Estimates for ideal, clean interfaces

[ML-predicted r2SCAN+rVV10] Cmcm CrB(010) on R32 Ni3Se2(11-20): work of separation = 4.58 J/m²
[ML-predicted r2SCAN+rVV10] Pm-3m TbHg(110) on I4/mmm Pa(101): work of separation = 2.87 J/m²
[ML-predicted r2SCAN+rVV10] ZrRh3(100) [Pm-3m] on top of AlP(110) [F-43m] (remark: this method failed a lab check: work of separation): work of separation = 3.88 J/m²
[ML-predicted r2SCAN+rVV10] Pnma NiSi(111) on Pnma Ni2Ge(001): work of separation = 4.55 J/m²